# Neural-network predictions for materials that may not exist (not simulated directly)

formula; method; remark; gravimetric density [g/cm³]
amorphous Ti40Nb32Zr14La14 oxide; ML-r2SCAN+rVV10; a learned potential made the glass; 4.8
amorphous Al54Se22Te13S11; ML-r2SCAN+rVV10; a learned potential made the glass; 3.6
amorphous Fe81Hf15W4 alloy (at.%); ML-r2SCAN; a learned potential made the glass; 9.8
amorphous Zr79Lu10La7Ta4 oxide; ML-r2SCAN+rVV10; a learned potential made the glass; 6.1
a-(TiO2)0.795(Ta2O5)0.205; ML-r2SCAN+rVV10; a learned potential made the glass; 5.5
a-(SnO2)0.485(GeO2)0.331(In2O3)0.107(Ga2O3)0.077; ML-r2SCAN+rVV10; a learned potential made the glass; 5.9
a-Ta56Si25B19 (at.%); ML-r2SCAN; a learned potential made the glass; 12.5
amorphous Si81B19 oxynitride with 5% N; ML-r2SCAN+rVV10; a learned potential made the glass; 2.2
a-(Ga2O3)0.351(SnO2)0.311(ZnO)0.257(HfO2)0.081; ML-r2SCAN+rVV10; a learned potential made the glass; 6.0
a-(Ta2O5)0.754(SiO2)0.246; ML-r2SCAN+rVV10; a learned potential made the glass; 6.7
amorphous Si49Al39Zn12 oxide; ML-r2SCAN+rVV10; a learned potential made the glass; 2.8
a-Ti36Ge17Se47 (at.%); ML-r2SCAN+rVV10; a learned potential made the glass; 4.7